| compound | functional | remark | conduction-band edge of GaAs0.5P0.5 above that of In0.625Al0.375As0.875P0.125 [eV] |
|---|---|---|---|
| junction between In0.625Al0.375As0.875P0.125 and GaP0.5As0.5, (001) orientation, at the in-plane lattice constant of GaAs0.25Sb0.75 | ML-HSE06+SOC | this method failed a lab check | -0.04 |